Values estimated by a neural network for materials that may not exist (not simulated directly)

amorphous Ge<sub>33</sub>As<sub>27</sub>Te<sub>4</sub>Se<sub>36</sub> (at.%) / ML-r²SCAN+rVV10 (remark: a learned potential made the glass) / Young's modulus 27.4 GPa
amorphous Sb40Al37La13Zn10 oxide / ML-r²SCAN+rVV10 (remark: a learned potential made the glass) / Young's modulus 108 GPa
amorphous Ta<sub>2</sub>O<sub>5</sub>–B<sub>2</sub>O<sub>3</sub> (90 mol% Ta<sub>2</sub>O<sub>5</sub>, 10 mol% B<sub>2</sub>O<sub>3</sub>) / ML-r²SCAN+rVV10 (remark: a learned potential made the glass) / Young's modulus 88 GPa
amorphous Hf80Ti15Si5 oxide / ML-r²SCAN+rVV10 (remark: a learned potential made the glass) / Young's modulus 142 GPa
amorphous Zr49Al27Mg15La9 oxynitride with 7% N / ML-r²SCAN+rVV10 (remark: a learned potential made the glass) / Young's modulus 131 GPa
amorphous TiO<sub>2</sub>–Al<sub>2</sub>O<sub>3</sub>–HfO<sub>2</sub> (46.3 mol% TiO<sub>2</sub>, 22 mol% Al<sub>2</sub>O<sub>3</sub>, 31.7 mol% HfO<sub>2</sub>) / ML-r²SCAN+rVV10 (remark: a learned potential made the glass) / Young's modulus 143 GPa
amorphous Au94Ge6 oxide / ML-r²SCAN+rVV10 (remark: a learned potential made the glass) / Young's modulus 56 GPa
amorphous SnO<sub>2</sub>–ZnO–Al<sub>2</sub>O<sub>3</sub> (67.7 mol% SnO<sub>2</sub>, 29.7 mol% ZnO, 2.6 mol% Al<sub>2</sub>O<sub>3</sub>) / ML-r²SCAN+rVV10 (remark: a learned potential made the glass) / Young's modulus 123 GPa